Machine-learning estimates, not calculations

- tetragonal ZrO₂, migration of the Sn interstitial, charge state 0: ML-estimated HSE06 migration barrier 1.23 eV
- 4H-SiC, diffusion of the As_{C}-V_{C} complex, charge state +2: ML-r²SCAN migration barrier 4.77 eV